Surrogate-model predictions

rhombohedral LaAlO3 (R-3c), first-neighbour pair formed by Li substituting for Al and Al substituting for O
functional: ML-HSE06
defect-pair binding energy for Al_O(+1) + Li_Al(-2) → Al_O–Li_Al(-1): 1.2 eV

wurtzite AlN, Sn at a site normally held by Al with one Ti atom in place of a host Al atom as its nearest neighbour
functional: ML-estimated HSE06
remark: shallow levels aren't counted
charge transition level (+1/0) below the conduction band minimum: 1.46 eV

HfZrO4 (Pc), Br substituting for O next to Ta substituting for Zr, an ordered alloy
functional: surrogate HSE06
binding energy (attraction positive) for Br_O(-1) + Ta_Zr(-1) → Br_O–Ta_Zr(-2): 0.93 eV

alpha-quartz SiO2 (P3221), first-neighbour pair formed by Ge substituting for Si and one Se atom in place of a host O atom
functional: ML-predicted HSE06
remark: shallow levels aren't counted
ε(-1/-2) referenced to the valence band edge: 7.05 eV

ZnO (P63mc), vacancy-mediated Fe diffusion, wurtzite, on Zn's site, paired with a vacancy of Zn, charge -3
functional: ML-r2SCAN
migration barrier: 1.02 eV

ZrSiO4 (I41/amd), K_Zr-Fe_i pair
functional: ML-estimated HSE06
remark: shallow levels aren't counted
+2/+1 thermodynamic level (from VBM): 0.74 eV

SnO2 (P42/mnm), -1 state of vacancy-mediated As_O (V_O partner), rutile
functional: ML-r2SCAN
diffusion barrier: 3.08 eV

polar orthorhombic HfO2, single Re atom replacing Hf paired with substitutional In on the Hf site at nearest-neighbour distance
functional: surrogate HSE06
energy released by the reaction In_Hf(-1) + Re_Hf(-3) → In_Hf–Re_Hf(-4): -0.27 eV

monoclinic ZrO2, complex of the W-on-Zr substitution and the C_O substitutional defect at nearest-neighbour separation
functional: ML-HSE06
complex binding energy, C_O(+4) + W_Zr(+2) → C_O–W_Zr(+6): -0.52 eV

β-Ga2O3, As on O's site next to a vacancy of Ga
functional: ML-estimated HSE06
association energy for As_O(+1) + v_Ga(-3) → As_O–v_Ga(-2): 2.81 eV

tetragonal SnO (P4/nmm, #129), vanadium interstitial migration, q=+2
functional: surrogate r2SCAN
migration barrier: 0.95 eV

α-Al2O3, nearest-neighbor pair of a Si atom occupying an O site and Li substituting for Al
functional: surrogate HSE06
remark: shallow levels aren't counted
energy of the +5/+4 transition above the valence band top: 1.25 eV

MgO (Fm-3m), substitutional Cl on the O sublattice diffusing with a O vacancy [+3], rock-salt
functional: ML-predicted HSE06
migration barrier: 2.22 eV

wurtzite GaN, complex of the Na_Ga substitutional defect and Be occupying one Ga site at nearest-neighbour separation
functional: ML-predicted HSE06
binding energy (attraction positive) for Be_Ga(-1) + Na_Ga(-1) → Be_Ga–Na_Ga(-2): 0.14 eV

CaF2 (Fm-3m), Sn_Ca substitutional defect in the first coordination shell of the Y-on-Ca substitution
functional: ML-HSE06
remark: shallow levels aren't counted
+3/+1 thermodynamic level (from VBM): 4.89 eV

zinc-blende GaAs, nearest-neighbour pair of the V_As defect and an extra Li atom between lattice sites
functional: ML-estimated HSE06
binding energy with the Fermi level at the conduction band's bottom: 0.98 eV

beta-SiC, nearest-neighbour configuration of a vacancy left by a missing Si atom and the Ge_Si substitutional defect
functional: ML-HSE06
remark: shallow levels aren't counted
+1/0 ionization level above the VBM: 0.06 eV

rutile TiO2, substitutional Nb on the Ti site adjacent to P at a site normally held by O
functional: ML-estimated HSE06
E_B (neutral): 1.54 eV

zinc-blende InP (F-43m), S_P-Cr_i complex
functional: ML-estimated HSE06
remark: shallow levels aren't counted
distance of the +2/+1 level below the conduction band: 0.75 eV

c-Si, complex of As on the Si site and a Co interstitial
functional: surrogate HSE06
binding energy (positive if they attract) (As_Si(+1) + Co_i(0) → As_Si–Co_i(+1)): -0.08 eV

2H-WSe2, nearest-neighbour configuration of Sn occupying one W site and Ta substituting for W
functional: ML-estimated HSE06
remark: shallow levels aren't counted
(-1/-2) level measured from the valence band maximum: 0.74 eV

InGaZnO4 (P2/m), Li_Zn-Sc_Ga complex, an ordered alloy
functional: ML-estimated HSE06
energy lowering upon pairing, Li_Zn(0) + Sc_Ga(0) → Li_Zn–Sc_Ga(0): 0.03 eV

SiGe, ordered as zinc blende (the real alloy is random), extra, interstitial H atom beside Hf in place of one Si atom
functional: estimated HSE06
remark: shallow levels aren't counted
+1/-1 level, VBM-referenced: 0.5 eV

wurtzite BeO (P63mc), nearest-neighbor pair of Nb on the Be site and substitutional N on the O sublattice
functional: ML-HSE06
binding energy for N_O(0) + Nb_Be(+2) → N_O–Nb_Be(+2): 3.15 eV

cubic Sc2O3 (Ia-3), nearest-neighbor pair of titanium on the scandium site and magnesium substituting for scandium
functional: ML-HSE06
binding energy of the pair in charge state 0: 0.35 eV

CoSi2 (Fm-3m), vacancy-mediated manganese diffusion, fluorite-type, on Si's site, paired with a vacancy of Si
functional: ML-r2SCAN
migration barrier: 1.98 eV

2H-WS2, Ge occupying one W site paired with substitutional F on the S site at nearest-neighbour distance
functional: ML-predicted HSE06
remark: shallow levels aren't counted
0/-1 ionization level above the VBM: 0.08 eV

rutile GeO2, Zn on the Ge sublattice paired with a single Ge vacancy at nearest-neighbour distance
functional: ML-predicted HSE06
charge-conserving binding energy for Zn_Ge(-2) + v_Ge(-2) → Zn_Ge–v_Ge(-4): -0.56 eV

ceria (CeO2) (Fm-3m), Ba_Ce-Hf_Ce complex
functional: surrogate HSE06
remark: shallow levels aren't counted
position of the -1/-2 level above the VBM: 1.15 eV

Cu2O, diffusing As interstitials with charge -1, cuprite
functional: ML-predicted r2SCAN
diffusion barrier: 0.66 eV

hexagonal BN, interstitial Fe atom directly beside the Cu_B substitutional defect
functional: estimated HSE06
binding energy for all-neutral constituents: 5.13 eV

Ag, In on the Ag site paired with a Ag vacancy, fcc
functional: surrogate r2SCAN
migration barrier: 0.68 eV